Estimated by a model fitted to DFT

Compound; Space group; System; Method; Binding energy (positive if they attract) (between neutral defects) [eV]
monoclinic IGZO; P2/m; Nb–Y defect pair (Nb_{Ga}–Y_{Zn}), an ordered alloy; estimated HSE06 hybrid DFT; -0.42